Surrogate-model predictions

surrogate HSE06 run on β-Ga2O3, K_Ga substitutional defect with the Li_i defect as its nearest neighbour finished: binding energy (positive if they attract) (K_Ga(0) + Li_i(+1) → K_Ga–Li_i(+1)) = 0.6 eV
ML-estimated HSE06 run on monoclinic HfO2, first-neighbour pair formed by S occupying one O site and an extra Fe atom between lattice sites finished: binding energy with the Fermi level at mid-gap = 0.38 eV
ML-HSE06 run on alpha-quartz SiO2, B_Si substitutional defect immediately neighbouring Se substituting for O finished: complex binding energy for total charge +3 = 3.87 eV
ML-predicted HSE06 run on C in Fd-3m, Ti-on-C substitution next to Si substituting for C finished: binding energy of the +1 complex = -0.4 eV
ML-HSE06 run on germanium, nearest-neighbor pair of a Ge vacancy and Bi at a Ge site finished: binding energy (positive if they attract) (between neutral defects) = 1.91 eV
surrogate HSE06 run on diamond cubic Si, nearest-neighbor pair of an extra, interstitial Cu atom and a Cr interstitial finished: binding energy (positive if they attract) (Cr_i(+1) + Cu_i(0) → Cr_i–Cu_i(+1)) = 0.58 eV
estimated HSE06 run on hexagonal La2O3 in P-3m1, N occupying one O site paired with Si occupying one La site at nearest-neighbour distance finished: defect-pair binding energy for N_O(-1) + Si_La(-1) → N_O–Si_La(-2) = 0.38 eV
ML-HSE06 run on cubic BN, nearest-neighbour configuration of As on the N sublattice and the B interstitial finished: pair binding energy for a Fermi level at the conduction band's bottom = 1.38 eV
ML-predicted HSE06 run on wurtzite ZnO, Y in place of one Zn atom beside Mo on the Zn site finished: binding energy (positive if they attract) (Mo_Zn(+3) + Y_Zn(+1) → Mo_Zn–Y_Zn(+4)) = -1.34 eV
ML-estimated HSE06 run on 3C-SiC, aluminum substituting for carbon next to selenium substituting for carbon finished: fixed-charge binding energy (q = +3) = -0.41 eV
ML-predicted HSE06 run on HfZrO4 in Pc, 1NN complex of interstitial Be with substitutional Fe on the Zr site, an ordered alloy finished: charge-conserving binding energy for Fe_Zr(-3) + Be_i(-1) → Fe_Zr–Be_i(-4) = 0.6 eV
surrogate HSE06 run on tetragonal GeO2, B at a Ge site paired with C substituting for O finished: pair binding energy (B_Ge(-1) + C_O(-2) → B_Ge–C_O(-3)) = -0.85 eV
estimated HSE06 run on beta-Si3N4 in P63/m, No. 176, substitutional Be impurity at the Si site next to vanadium at an interstitial site finished: binding energy (energy released on pairing) for Be_Si^{1-} + vanadium_i^{2+} -> (Be_Si-vanadium_i)^{1+} = 2.92 eV
surrogate HSE06 run on w-AlN, nearest-neighbour pair of Sn substituting for Al and Li occupying one Al site finished: fixed-charge binding energy (q = -1) = 1.21 eV
estimated HSE06 run on alpha-SnO in P4/nmm, first-neighbour pair formed by substitutional Hf on the Sn site and substitutional W on the Sn site finished: binding energy for all-neutral constituents = 0.09 eV
ML-HSE06 run on hexagonal GaN, interstitial O as a nearest neighbour of a single N vacancy finished: pair binding energy at total charge +1 = 1.78 eV